Estimates from a network trained on simulations for known or invented materials

With ML-r2SCAN, we obtain for WCu₄Ni [F4̄3m, No. 216] a max. atomic-sphere spin moment ms of 0.6 Bohr magnetons. Calculations on CdZn8Fe3(PO4)8 [P-1] with ML-r2SCAN+U yield a max. atomic-sphere spin moment ms of 3.5 Bohr magnetons. Calculations on SrMnZrSi [P4/nmm] with ML-r2SCAN yield a max. atomic-sphere spin moment ms of 3.6 Bohr magnetons. Calculations on YMn4Co10Ir4 [P4/mmm] with ML-r2SCAN yield a max. atomic-sphere spin moment ms of 3.4 Bohr magnetons. Calculations on Co₆Cu₂₃SnO₃₂ [C2/m, No. 12] with ML-r2SCAN+U yield a max. atomic-sphere spin moment ms of 2.6 Bohr magnetons. Calculations on Zr₄V₂Ir₅ [P2/m, No. 10] with ML-r2SCAN yield a max. atomic-sphere spin moment ms of 1.0 Bohr magnetons. With ML-r2SCAN+U, we obtain for Y2Cu2O5 [P-1] a max. atomic-sphere spin moment ms of 0.6 Bohr magnetons. With ML-r2SCAN, we obtain for La₃UTi₂N₆ [C2/m, No. 12] a max. atomic-sphere spin moment ms of 0.9 Bohr magnetons.